Output of a DFT surrogate for known or invented materials (not calculations):

Formula & Functional & Remark & W_sep [J/m2] \\
\hline
Pmc2_1 ScAlN2(010) [wurtzite (10-10)] on Immm CsS(011) & ML-r²SCAN+rVV10 & this method failed a lab check & 0.71 \\
Fm-3m NiSi2(111) on Fd-3m Sb2Co2O7(111) & ML-r²SCAN+rVV10 & this method failed a lab check & 2.53 \\
Cmcm TaB(010) on F-43m BP(100) & ML-r²SCAN+rVV10 & this method failed a lab check & 4.98 \\
Fm-3m Yb(111) on R-3c InF3(0001) & ML-r²SCAN+rVV10 & this method failed a lab check & 4.48 \\